Machine-learning estimates for possibly hypothetical materials.

With ML-r²SCAN, we obtain for CaNiRh2Pb7C2 [R3] a Ranganathan–Ostoja-Starzewski anisotropy index of 0.93.

With ML-r²SCAN, we obtain for Zr6NbPO8 [C2/m] a minimum plasma energy ħω_p of 1.08 eV.